Estimates, from a fitted model

Columns: ML-estimated elastic constant C13 [GPa]; ML-estimated total thermal conductivity [W/(m K)]; ML-estimated formation enthalpy [eV/atom]
I4/mcm RbSi₃ is 16.4 3.08 -0.06
Al₉Co₂Si₂Mo is 63 15.2 -0.37
RbCrSe₂ is 26.4 1.82 -1.01
Zn₀.₉₉Mg₀.₀₁CO₃ is 80 3.30 -1.71
KMgAu is 15.8 32.2 -0.33
YZn2Be is 62 25.4 -0.37
F₂ is 2.73 2.33 -0.22
YTi3 is 50.0 10.3 -0.04
Ta₅Pt₃ is 150 8.6 -0.49
P2Se2O9 is 24.8 4.00 -1.67
InTaS₄ is 18.1 2.01 -0.90
Fe4Ru is 127 36.8 0.03
Al0.27Sc0.73N is 106 9.8 -1.98
SOF₄ is 4.62 1.24 -1.77
Cd₀.₉₈In₀.₀₂Se is 40.3 5.2 -0.72
ReAl₂ is 93 30.6 -0.40